# Predictions of a model fitted to DFT for materials that may not exist

Sr2SiO4 (space group P2_1/m, no. 11) / ML-r²SCAN (remark: without LO-TO splitting) / top zone-centre optical mode 951 cm^-1
C9H7NOS2 (space group P2_1/c, no. 14) / ML-r2SCAN+rVV10 (remark: without LO-TO splitting) / top zone-centre optical mode 3225 cm^-1